Estimates for ideal, clean interfaces

estimated r2SCAN+rVV10 predicts that face-centered cubic Pd(100) with a hexagonal La(0001) overlayer has an ideal work of separation (W_sep) of 4.33 J/m2.
estimated r2SCAN+rVV10 gives I-4 Ti3Ge(110) on R-3m Ge4As2Te7(0001) (remark: this method failed a lab check: work of separation) an ideal work of separation (W_sep) of 1.75 J/m2.
estimated r2SCAN+rVV10 predicts that cubic RbHgF3(100) with a hexagonal TaB2(10-12) overlayer (remark: this method failed a lab check: work of separation) has an ideal work of separation (W_sep) of 3.27 J/m2.
estimated r2SCAN+rVV10 gives CsCl-type HoRh(110) with a hexagonal Tm(10-10) overlayer an ideal work of separation (W_sep) of 2.64 J/m2.